Tc2SnO6 in Pbcn by ML-r2SCAN => electronic dielectric permittivity ε_el (r2SCAN meta-GGA) 7.28
VMoGaC in P-3m1, no. 164, Ga–Mo antisite pair, charge: 0 by ML-r2SCAN => total energy change on exchanging the positions of two nearby atoms 2.85 eV
Fm-3m NaH (100)/Ia-3 Sc2O3 (100) stack by ML-r2SCAN+rVV10 (remark: this method failed a lab check) => work of separation 1.07 J m⁻²
NiSn(SO4)2 in C2/m by ML-HSE06 => predicted energy gap 4.90 eV
Se0.7Sb0.22Ge0.08 glass by ML-r2SCAN+D3 (remark: a learned potential made the glass) => E_form -0.12 eV/atom
Ag2CdSnSe3S in Cm, no. 8 by ML-r2SCAN+rVV10 (remark: without LO-TO splitting) => highest Γ-point phonon frequency 319 cm⁻¹
amorphous Hf50Ge33W17 oxide by ML-r2SCAN+rVV10 (remark: a learned potential made the glass) => E_form -2.73 eV/atom
Sb0.34As0.29Se0.26Te0.11 glass by ML-r2SCAN with HSE06's shift (remark: a learned potential made the glass; this method failed a lab check) => predicted optical band gap (Tauc) 0.70 eV